Estimates for ideal, clean interfaces

crystal & theory & remark & work of separation [J/m²] \\
\hline
tetragonal YB$_4$(100)/fcc Au(110) interface & estimated r²SCAN+rVV10 & - & 3.05 \\
P63/mmc TaS2(0001) on F-43m BeS(111)A & estimated r²SCAN+rVV10 & this method failed a lab check: work of separation & 0.7 \\
tetragonal Hf$_3$Ge$_2$(110)/cubic NaBr(110) interface & estimated r²SCAN+rVV10 & this method failed a lab check: work of separation & 0.74 \\
Zr(0001)/IrO$_2$(100) & estimated r²SCAN+rVV10 & this method has passed no lab check, and failed one on pairs that react & 6.34 \\
orthorhombic Ti$_6$Ge$_5$(010)/tetragonal Ba$_4$As$_2$O(001) interface & estimated r²SCAN+rVV10 & this method failed a lab check: work of separation & 1.05 \\
Fm-3m Rb2SnCl6(111) on Fm-3m ThO2(111) & estimated r²SCAN+rVV10 & - & 0.45 \\
Im-3m W(100) on Pnma TiB(001) & estimated r²SCAN+rVV10 & - & 7.77 \\
cubic TmAu(111)/tetragonal V$_8$N(100) interface & estimated r²SCAN+rVV10 & - & 3.27 \\
hexagonal CdS(10-10)/rhombohedral CsICl$_2$(10-11) interface & estimated r²SCAN+rVV10 & - & 0.41 \\
tetragonal Cr$_5$B$_3$(001)/orthorhombic perovskite NaMgF$_3$(010) interface & estimated r²SCAN+rVV10 & this method failed a lab check: work of separation & 1.7 \\
hexagonal FeSn(10-10)/cubic LaB$_6$(111) interface & estimated r²SCAN+rVV10 & - & 1.59 \\
cubic CaSe(100)/cubic RuGe(100) interface & estimated r²SCAN+rVV10 & - & 1.05 \\